Estimated by a model fitted to DFT

| Crystal | Symmetry | Case | Functional | Remark | Result |
|---|---|---|---|---|---|
| 4H-SiC | P63mc | interstitial N directly beside a single Ag atom replacing Si | surrogate HSE06 | shallow levels aren't counted | E_C − ε(+1/0) 2.63 eV |
| ferroelectric orthorhombic HfO2 | - | substitutional Re on the Hf site immediately neighbouring one Cr atom in an interstitial position | ML-predicted HSE06 | shallow levels aren't counted | ε(-5/-7) measured down from the conduction band edge 0.08 eV |
| rutile SnO2 | P42/mnm | nearest-neighbor pair of Zn replacing a Sn atom and Ca on the Sn site | surrogate HSE06 | shallow levels aren't counted | +1/0 transition level relative to the CBM (downward) 2.49 eV |
| In0.5Ga0.5As, with In and Ga in alternate (001) planes (the real alloy is mostly random) | - | Ag_Ga-Zn_Ga complex | surrogate HSE06 | shallow levels aren't counted | energy of the 0/-1 transition below the conduction band bottom 0.51 eV |
| gallium monophosphide | - | substitutional Te on the P site paired with a vanadium interstitial defect | surrogate HSE06 | shallow levels aren't counted | (+3/+2) level's depth below the conduction band minimum 2.08 eV |
| hafnon, HfSiO4 | - | W at a Hf site next to an O vacancy | surrogate HSE06 | shallow levels aren't counted | +2/+1 level below the conduction band minimum 4.33 eV |
| germanium | - | titanium on the germanium site beside sulfur replacing a germanium atom | ML-HSE06 | shallow levels aren't counted | transition level below conduction band (+1/0) 0.47 eV |
| hexagonal La2O3 | - | 1NN complex of a single Li atom replacing La with C on the O sublattice | surrogate HSE06 | shallow levels aren't counted | depth of the +2/0 level below the CBM 1.9 eV |
| tetragonal SrTiO3 | - | P on O's site next to Y on Ti's site | ML-predicted HSE06 | shallow levels aren't counted | distance of the +2/0 level below the conduction band 1.4 eV |
| 2H-WSe2 | - | B substituting for W next to a P atom occupying a Se site | ML-predicted HSE06 | shallow levels aren't counted | E_C − ε(-1/-2) 0.67 eV |
| InGaZnO4 | P2/m | Re substituting for Ga beside As at a Zn site, an ordered alloy | ML-predicted HSE06 | shallow levels aren't counted | +3/+2 transition level relative to the CBM (downward) 1.05 eV |
| monoclinic ZrO2 | - | Sr_Zr-O_i complex | surrogate HSE06 | shallow levels aren't counted | ε(0/-2) measured down from the conduction band edge 3.49 eV |
| sinoite (Si2N2O) | - | O on N's site next to interstitial Cl | ML-estimated HSE06 | shallow levels aren't counted | 0/-2 level below the conduction band minimum 1.37 eV |
| quartz-type GeO2 | - | nearest-neighbor pair of a Na interstitial and a missing Ge atom | surrogate HSE06 | shallow levels aren't counted | depth of the -1/-3 level below the CBM 1.79 eV |
| bulk 2H-MoS2 | - | interstitial Li next to an extra, interstitial Mn atom | estimated HSE06 | shallow levels aren't counted | E_C − ε(+2/+1) 0.52 eV |
| C-type Y2O3 | - | Be_i-Mn_i pair | ML-predicted HSE06 | shallow levels aren't counted | transition level below conduction band (+3/+2) 2.62 eV |